Hf2Zr4CrPd8Ru6 (#25), neutral hafnium monovacancy, Hf-rich by ML-r2SCAN => E_f 4.25 eV
Cs3RbCaCr3Br6Cl6 (#148) by ML-r²SCAN+rVV10 => E_f -1.86 eV/atom
Pb(111)/La-terminated X1 oxyorthosilicate-type La2SiO5(010) by ML-r²SCAN+rVV10 (remark: this method failed a lab check) => W_sep 0.49 J/m²
amorphous Er0.5Zn0.5O0.91N0.23 on GaN by ML-r²SCAN with hybrid band edges (remark: a learned potential made the glass; this method failed a lab check; 4f levels left out) => conduction band offset (insulator relative to the semiconductor) 0.24 eV
InCu4NiGeIr (Imm2), Ir and Cu on each other's sites, charge: 0 by ML-r2SCAN => antisite pair formation energy (nearby sites) 0.20 eV
La2Ni3Si6 (Cmmm), (021) surface by ML-r2SCAN => E_surf 1.35 J/m²
Ni5SrGa4 (#123) by ML-r2SCAN => E_f -0.35 eV/atom
Co(0001) on VN(110) (rock salt structure) by ML-r²SCAN+rVV10 (remark: this method failed a lab check) => W_sep 3.65 J/m²
Ag2CdSnSe3S (Cm), Sr on Ag's site, in the growth that favours it most by ML-r²SCAN+rVV10 with HSE06 band edges (remark: further charges may be stable) => defect formation energy with EF halfway between the VBM and CBM 1.24 eV
Pr2Mn3Cu9Ge7 (#174) by ML-r2SCAN => shear modulus 55 GPa
Mn5Ga3 (11-22) surface (#193) by ML-RPBE => E_ads of CH3 (RPBE) 0.53 eV
CaMgP3O2N5 (#14), lanthanum incorporated on the calcium sublattice, at the chemical potential limit most favorable to the defect by ML-r²SCAN with HSE06 band edges (remark: further charges may be stable) => defect formation energy with EF halfway between the VBM and CBM 0.45 eV
OsSbS (#14) by ML-HSE06 => electronic part of the relative permittivity (εel) 14.5
Tl in Ni at 800 K by ML-r2SCAN => grain boundary segregation free energy -0.96 eV
YFe3Ir2 (P6/mmm), (20-21) surface by an ML model of the study of adsorption in HSE06+D4 (starting from r²SCAN's structures) => O* adsorption energy ΔE_ads (hybrid DFT, HSE06+D4) -1.79 eV
a-Nb2O5-ZrO2 (molar ratio 75.4:24.6) by ML-r²SCAN+rVV10 (remark: a learned potential made the glass) => E-modulus 72 GPa
Y2MnO5 (I4/m), (211) surface by ML-r²SCAN+rVV10 => E_surf 1.47 J/m²
Fe3Si on O-terminated diamond(001) by ML-r²SCAN with HSE06 band edges (remark: this method failed a lab check) => Schottky barrier Φn 3.22 eV
β-In0.25Al0.75GaO3/β-Al0.75In0.5Ga0.75O3 interface on a (001) β-Al0.75Ga1.25O3 substrate by an ML model of a dielectric-dependent hybrid+SOC (remark: this method failed a lab check) => valence band discontinuity ΔEv (positive if higher in the first layer) -0.18 eV
Mg3SiO5 (#12) by ML-r2SCAN => predicted bandgap energy 5.04 eV
GaSb/Mg0.0625Zn0.9375Te interface on a (001) ZnTe substrate by ML-HSE06+SOC (remark: this method failed a lab check) => conduction band discontinuity ΔEc (positive if higher in the second layer) 0.57 eV
Ba2NaF6 (#2) by ML-r2SCAN => E_f -3.47 eV/atom
Ag2CdSnS4 (Pmn21), S vacancy by ML-DD-RSH-CAM (remark: further charges may be stable) => transition level ε(-1/0) measured from the VBM 1.77 eV
LaPdBa (Imma), (001) surface by ML-r2SCAN => work function φ 2.38 eV